Machine-learning estimates, not calculations

P63/mmc Zr3Al3C5(0001) on P-3m1 TiTe2(0001) by surrogate r2SCAN+rVV10 => work of separation per unit area 1.44 J/m^2
V3S(100) [I-42m]/GeTe(100) [Fm-3m] interface by surrogate r2SCAN+rVV10 (remark: this method failed a lab check: work of separation) => work of separation per unit area 2.22 J/m^2
Cu3TaSe4(100) [P-43m]/Sr3Ti2O7(001) [I4/mmm] interface by surrogate r2SCAN+rVV10 => work of separation per unit area 0.94 J/m^2
Amm2 KNbO3(100) on P4/nmm BaHCl(001) by surrogate r2SCAN+rVV10 => work of separation per unit area 0.18 J/m^2
ZrMo2(111) [Fd-3m]/CrB4(001) [Pnnm] interface by surrogate r2SCAN+rVV10 => work of separation per unit area 5.5 J/m^2
Na2Se(111) [Fm-3m]/BaWO4(001) [I41/a] interface by surrogate r2SCAN+rVV10 => work of separation per unit area 0.44 J/m^2
P63/mmc Hf2S(0001) on F-43m TiNiSn(110) by surrogate r2SCAN+rVV10 (remark: this method failed a lab check: work of separation) => work of separation per unit area 3.79 J/m^2
TaNi3(010) [Pmmn]/ZrIr3(100) [Pm-3m] interface by surrogate r2SCAN+rVV10 => work of separation per unit area 5.24 J/m^2